1. amorphous Hf60Te40 oxide: ML-r²SCAN+rVV10 (remark: a learned potential made the glass) formation energy per atom (E_form) -2.7 eV per atom
2. a-Co–H (43 at.% Co and 57 at.% H, ρ = 1.435 g/cm³): ML-r²SCAN+rVV10 (remark: a learned potential made the glass) formation energy per atom (E_form) 0.2 eV per atom
3. amorphous barium silicon magnesium oxide (Si/(Ba+Si+Mg) = 0.13, Mg/(Ba+Si+Mg) = 0.09): ML-r²SCAN+rVV10 (remark: a learned potential made the glass) formation energy per atom (E_form) -3.0 eV per atom
4. a-Si–O–H (60 at.% Si, 7 at.% O and 33 at.% H, ρ = 2.170 g/cm³): ML-r²SCAN+rVV10 (remark: a learned potential made the glass) formation energy per atom (E_form) -0.1 eV per atom
5. a-TaNbBiOx (Ta:Nb:Bi = 38:33:29): ML-r²SCAN+rVV10 (remark: a learned potential made the glass) formation energy per atom (E_form) -2.6 eV per atom
6. a-SnZnGaInOx (Sn:Zn:Ga:In = 34:28:19:19): ML-r²SCAN+rVV10 (remark: a learned potential made the glass) formation energy per atom (E_form) -1.8 eV per atom
7. Ni–Al–Mo metallic glass (64 at.% Ni, 21 at.% Al and 15 at.% Mo): ML-DFT (r2SCAN) (remark: a learned potential made the glass) formation energy per atom (E_form) -0.2 eV per atom
8. a-Bi–As–Se (18 at.% Bi, 41 at.% As and 41 at.% Se): ML-r²SCAN+rVV10 (remark: a learned potential made the glass) formation energy per atom (E_form) -0.1 eV per atom